Surrogate-model predictions

Calculations on a cubic HfW₂(100)/body-centered cubic tantalum(100) junction with surrogate r2SCAN+rVV10 yield a work per unit area to separate the interface into two free surfaces of 5.55 J m⁻².
Calculations on a rhombohedral calcium carbonate (101̄4)/tetragonal lanthanum copper oxyselenide (101) junction with surrogate r2SCAN+rVV10 yield a work per unit area to separate the interface into two free surfaces of 0.85 J m⁻².
Calculations on a cubic Pd₁₃Te₃(111)/hexagonal AuSn(0001) junction with surrogate r2SCAN+rVV10 yield a work per unit area to separate the interface into two free surfaces of 2.86 J m⁻².
With surrogate r2SCAN+rVV10, we obtain for Cu₃Au(111) on top of diniobium carbide (011̄1) (remark: this method has passed no lab check, and failed one on pairs that react) a reversible work per unit area to separate the interface into two free surfaces of 3.05 J m⁻².
With surrogate r2SCAN+rVV10, we obtain for Fm-3m TaN(100) on R32 Ni3Se2(10-11) a work per unit area to separate the interface into two free surfaces of 1.56 J m⁻².
Calculations on P6322 Ni3N(0001) on P63/mmc Sm(0001) with surrogate r2SCAN+rVV10 yield a work per unit area to separate the interface into two free surfaces of 3.91 J m⁻².
With surrogate r2SCAN+rVV10, we obtain for Fm-3m SrF2(110) on P42/mnm RuIn3(101) a work per unit area to separate the interface into two free surfaces of 0.59 J m⁻².
Calculations on Pm-3m CoGa(110) on I4122 CdAs2(110) with surrogate r2SCAN+rVV10 (remark: this method failed a lab check: work of separation) yield a work per unit area to separate the interface into two free surfaces of 1.11 J m⁻².
Calculations on a hexagonal close-packed osmium(101̄0)/monoclinic Ni₃Sn₄(001) junction with surrogate r2SCAN+rVV10 yield a work per unit area to separate the interface into two free surfaces of 3.92 J m⁻².
With surrogate r2SCAN+rVV10, we obtain for P63/mmc Ti2InN(0001) on P4/nmm ZrSiSe(001) a work per unit area to separate the interface into two free surfaces of 2.71 J m⁻².
Calculations on a tetragonal Ti₅Si₄(101)/orthorhombic Ba₂ZnAs₂(010) junction with surrogate r2SCAN+rVV10 (remark: this method failed a lab check: work of separation) yield a work per unit area to separate the interface into two free surfaces of 1.22 J m⁻².
Calculations on a face-centered cubic aluminum(100)/hexagonal scandium diboride (112̄0) junction with surrogate r2SCAN+rVV10 yield a work per unit area to separate the interface into two free surfaces of 2.96 J m⁻².
Calculations on a Mn5Si3-type pentatitanium trisilicide (101̄0)/t-HfO₂(100) junction with surrogate r2SCAN+rVV10 (remark: this method failed a lab check: work of separation) yield a work per unit area to separate the interface into two free surfaces of 2.89 J m⁻².
Calculations on a body-centered cubic vanadium(111)/cubic iron(100) junction with surrogate r2SCAN+rVV10 yield a work per unit area to separate the interface into two free surfaces of 5.39 J m⁻².
Calculations on a body-centered cubic molybdenum(111)/rhombohedral RbSmO₂(101̄4) junction with surrogate r2SCAN+rVV10 (remark: this method failed a lab check: work of separation) yield a work per unit area to separate the interface into two free surfaces of 1.48 J m⁻².
Calculations on a body-centered cubic vanadium(110)/hexagonal Y₅Ge₃(0001) junction with surrogate r2SCAN+rVV10 yield a work per unit area to separate the interface into two free surfaces of 2.95 J m⁻².